Estimated by a model fitted to DFT

Crystal, Symmetry, System, Method, Migration barrier [eV]
ZrO2, P2_1/c, "Zr-vacancy-assisted migration of Zr-site Cu, monoclinic, charge state -6", estimated hybrid DFT (HSE06), 2.33
SiC, F-43m, "Sn migration by the vacancy mechanism, 3C, on C's site, paired with a vacancy of C, charge 0", ML-predicted DFT (r2SCAN), 6.27